{"formula": "trigonal SrMg2Bi2 (10-11) with a hexagonal V2AlC (0001) overlayer, lattice match 3", "xc": "ML-r2SCAN+rVV10 with HSE06 band edges", "remark": "this method failed a lab check", "n-type SBH [eV]": 0.1}
{"formula": "monoclinic RbBiClF3", "sg": "C2/m, monoclinic", "xc": "ML-DFT-r2SCAN", "hole effective mass mh* [mₑ]": 5}